Ni11NbO8(BO3)4 (Pmc21, no. 26) | ML-r2SCAN+U | elastic constant (C33): 305 GPa
Sn3Se2 (Fdd2, no. 43) | ML-r2SCAN+rVV10 | elastic constant (C33): 51 GPa
Y6CSe2 (C2/m, no. 12) | ML-r2SCAN+rVV10 | elastic constant (C33): 108 GPa
CoP2 (Pnnm, no. 58) | ML-r²SCAN | elastic constant (C33): 399 GPa